Task: estimate the ML-DFT (r2SCAN) result for Hg3Te4 (C2/m).
Answer: reflectance (650 nm) 51.5 %

Q: What does ML-DFT (r2SCAN) give for Zr3Ag2In4 (C2/m)?
A: The reflectance (650 nm) is 49.1 %.